# Learned estimates of DFT results for real and hypothetical materials (not first-principles results)

* FeV(TaO4)2F2 (space group P-1): ML-r2SCAN+U centroid of the phonon DOS 371 cm^-1
* trigonal PtZnTeO₆ (space group P312): ML-DFT-r2SCAN centroid of the phonon DOS 396 cm^-1
* triclinic TaGdMg₂O₆ (space group P1): ML-r2SCAN+U centroid of the phonon DOS 363 cm^-1
* tetragonal Bi₂NdO₄At (space group P4/mmm): ML-DFT-r2SCAN centroid of the phonon DOS 230 cm^-1
* orthorhombic LiGeAsTe (space group Pca2₁): ML-r2SCAN+rVV10 centroid of the phonon DOS 182 cm^-1
* langasite-type Ga₂Ba₃Ge₄O₁₄: ML-DFT-r2SCAN centroid of the phonon DOS 361 cm^-1
* orthorhombic MnSr₂F₆ (space group Cmce): ML-DFT-r2SCAN centroid of the phonon DOS 225 cm^-1
* orthorhombic SnLi₂CaSe₄ (space group I222): ML-DFT-r2SCAN centroid of the phonon DOS 159 cm^-1
* Ti2Ni2HSb (space group I-42d): ML-DFT-r2SCAN centroid of the phonon DOS 316 cm^-1
* trigonal RaGeIrO₆ (space group P312): ML-DFT-r2SCAN centroid of the phonon DOS 363 cm^-1
* orthorhombic PdMg₂O₄ (space group Cmmm): ML-r2SCAN+U centroid of the phonon DOS 402 cm^-1
* monoclinic Al₆Nb₃PaSr₂K₆O₂₄ (space group C2/c): ML-DFT-r2SCAN centroid of the phonon DOS 363 cm^-1